Estimated by a model fitted to DFT

compound; theory; work of separation [J/m²]
R-3m KYS2(0001) on R-3m Ge4As2Te7(0001); ML-predicted r2SCAN+rVV10; 0.25
Co2Si (101)/TiRe (111) stack; ML-predicted r2SCAN+rVV10; 5.23
Fd-3m Ag2MoO4(110) on Fm-3m Mg2Si(110); ML-predicted r2SCAN+rVV10; 1.74
Au (111)/NiSi (001) stack; ML-predicted r2SCAN+rVV10; 2.61